Properties predicted by machine learning for materials that may not exist (not calculations):

| formula | space group | functional | CBM effective mass [m_e] |
|---|---|---|---|
| HgBe₇Te₈ | P2₁/c, no. 14 | ML-r2SCAN+rVV10 | 0.5 |
| CsNaAl₂Br₈ | R3̄, no. 148 | ML-r2SCAN+rVV10 | 0.4 |
| Sr₄Zr₃TiO₁₂ | I4mm, no. 107 | ML-r2SCAN+rVV10 | 0.9 |
| BaAu₃GaS₄ | C2/c, no. 15 | ML-DFT-r2SCAN | 0.4 |
| AlAuF₆ | R3̄, no. 148 | ML-r2SCAN+U | 9 |
| Zn₂GeBi₂O₆ | Pm, no. 6 | ML-DFT-r2SCAN | 0.6 |
| Rb₂NaInBr₆ | Fm3̄m, no. 225 | ML-r2SCAN+rVV10 | 0.4 |
| Sm₂HfS₅ | P2/m, no. 10 | ML-r2SCAN+rVV10, without spin-orbit coupling, over all directions | 0.6 |
| Na₃Rb₃SrBr₈ | R3̄m, no. 166 | ML-r2SCAN+rVV10 | 0.4 |
| MgGaAlS₄ | I4̄, no. 82 | ML-DFT-r2SCAN | 0.4 |
| CaBiO₂At | I4mm, no. 107 | ML-DFT-r2SCAN | 0.26 |
| CsCdCl3 | R3c | ML-r2SCAN+rVV10 | 0.4 |
| CeB2O4Cl | P-1 | ML-r2SCAN+U | 34 |
| NaLuS₂ | R3̄m, no. 166 | ML-r2SCAN+rVV10 | 0.5 |
| Mn₆Sc₂S₉ | P3̄1m, no. 162 | ML-r2SCAN+rVV10 | 1.4 |
| La₆NiSn₂S₁₄ | P3, no. 143 | ML-DFT-r2SCAN | 11 |
| C₂H₆Cl₄STe | P2₁/c, no. 14 | ML-r2SCAN+rVV10 | 1.2 |
| Fr₄Mg₃F₁₀ | I4/mmm, no. 139 | ML-DFT-r2SCAN | 0.4 |
| C₁₀H₈PdN₁₀ | Iba2, no. 45 | ML-r2SCAN+rVV10 | 9 |
| NaZn4(BO3)3 | P2/c | ML-DFT-r2SCAN | 0.5 |
| NaKC₄N₆ | C2/c, no. 15 | ML-DFT-r2SCAN | 2.0 |
| VGaGeO₅ | Pc, no. 7 | ML-r2SCAN, over all directions | 6 |
| RbLi₂P₃O₉ | I4₁cd, no. 110 | ML-r2SCAN+rVV10, without spin-orbit coupling, over all directions | 0.6 |
| Ca₃In₂As₄ | Pnnm, no. 58 | ML-r2SCAN+rVV10 | 0.15 |
| La₂Sc₃AsSO₈ | Pmm2, no. 25 | ML-DFT-r2SCAN | 1.0 |
| CsAl2As8Au | P21/c | ML-DFT-r2SCAN | 0.4 |
| LuGaF6 | Fm-3m | ML-DFT-r2SCAN | 0.6 |
| Ni₃NbO₆ | Pna2₁, no. 33 | ML-r2SCAN+U | 6 |
| Si₁₃H₉FTh₃ | P1̄, no. 2 | ML-r2SCAN+rVV10 | 0.8 |
| SrAuSbS3 | Pbam | ML-DFT-r2SCAN | 0.4 |
| CaRbOTe | P4/nmm, no. 129 | ML-DFT-r2SCAN | 0.8 |
| Rb₂LiScBr₆ | Fm3̄m, no. 225 | ML-r2SCAN+rVV10 | 3 |